Hint: Pd$_2$Sn has an ML-estimated work function of 4.62 electronvolts.